Properties predicted by machine learning for known or invented materials (not calculations):

Calculations on Sr on Ag's site in TmAgSe2 in P212121 with ML-r2SCAN with HSE06 band edges (remark: further charges may be stable; 4f levels left out) yield a charge-state transition level (0/+) referenced to the VBM of 2.02 eV.